A fitted model's guesses for materials that may not exist

| Formula | Functional | Remark | Energy of formation [eV per atom] |
|---|---|---|---|
| non-crystalline CoHfSi (atomic ratio Co:Hf:Si = 76:10:14) | ML-r2SCAN | a learned potential made the glass | -0.11 |
| amorphous Hf29Ta27Zr24Al20 oxide | ML-r2SCAN+rVV10 | a learned potential made the glass | -3.41 |
| SiC0.493 glass (2.680 g/cm3) | ML-r2SCAN+rVV10 | a learned potential made the glass | 0.22 |
| KAsSbTe glass (atomic ratio K:As:Sb:Te = 10:23:27:40) | ML-r2SCAN+rVV10 | a learned potential made the glass | -0.06 |
| amorphous Ti61Sn27W12 oxide | ML-r2SCAN+rVV10 | a learned potential made the glass | -2.75 |
| MgAsSeS glass (atomic ratio Mg:As:Se:S = 27:29:27:17) | ML-r2SCAN+rVV10 | a learned potential made the glass | -0.69 |
| AsSbTe glass (atomic ratio As:Sb:Te = 34:29:37) | ML-r2SCAN+rVV10 | a learned potential made the glass | 0.07 |
| ZrSeS glass (atomic ratio Zr:Se:S = 30:61:9) | ML-r2SCAN+rVV10 | a learned potential made the glass | -1.23 |
| Al13.1Hf11.4Zr11O64.5 glass | ML-r2SCAN+rVV10 | a learned potential made the glass | -3.54 |
| amorphous Si30Mg20Se50 | ML-r2SCAN+rVV10 | a learned potential made the glass | -0.69 |
| Al28Mg6.7P4.7O60.6 glass | ML-r2SCAN+rVV10 | a learned potential made the glass | -3.09 |
| Hf13.1Ti9.9La9.9Al2.5O64.6 glass | ML-r2SCAN+rVV10 | a learned potential made the glass | -3.62 |
| GaZrS glass (atomic ratio Ga:Zr:S = 9:8:83) | ML-r2SCAN+rVV10 | a learned potential made the glass | -0.31 |
| SrTeSe glass (atomic ratio Sr:Te:Se = 33:4:63) | ML-r2SCAN+rVV10 | a learned potential made the glass | -1.12 |
| amorphous Ni62P23Ta13W2 | ML-r2SCAN | a learned potential made the glass | -0.39 |
| amorphous Si64Hf26Ca10 oxynitride with 30% N | ML-r2SCAN+rVV10 | a learned potential made the glass | -2.57 |